Output of a DFT surrogate for possibly hypothetical materials (not simulated directly)

## ZrNb2Zn (P4/mmm)
ML-DFT (r2SCAN) results
interband ε_2 at 1 eV: 48.7